Provenance: each value below was estimated by a machine-learned model emulating the named method, and none was calculated or measured. Some random noise has been added.

The interstitial trapping energy (energy before capture minus energy after, neutral charge states throughout) that estimated HSE06 assigns to the defect in Si (Fd-3m) made by adding one Sc atom in an interstitial position to the dopant-decorated vacancy C4V is 5.6 eV.
Within estimated r2SCAN, the work of adhesion (energy per area to part the interface into relaxed surfaces, leaving the impurity where the energy is lower) for a film of Tl(0001) on ζ-Fe2N-type W2C(101) with B at 4.7 atoms per nm² at the interface (remark: not checked against measurements) comes to 1.1 J/m².
We report the estimated HSE06 neutral-pair binding energy (positive when the pair is more stable than its separate neutral parts) for Ge with a single H atom replacing Ge sitting right next to the Re-on-Ge substitution as about 1.7 eV.
Result for K(110) on Ta2C(01-11) (anti-CdI2 structure) with 9.0 atoms of H per square nanometre where the two meet (remark: not checked against measurements), estimated r2SCAN level, relaxed adhesion energy (work per area to split the interface, minimized over which surface keeps the impurity): about 0.96 J/m2.
Our estimated HSE06 estimate of the pair binding energy (energy of the isolated neutral defects minus that of the neutral pair) for the nearest-neighbour configuration of a single Mo atom replacing Ge and the F_Ge substitutional defect in Ge is about 1.5 eV.
Within the estimated r2SCAN approximation, the dopant segregation energy for substitutional As at the boundary between Si(001) and a film of amorphous Ta0.6Si0.4O2.3 (remark: an idealized interface; a learned potential made the glass) takes the value -0.8 eV.
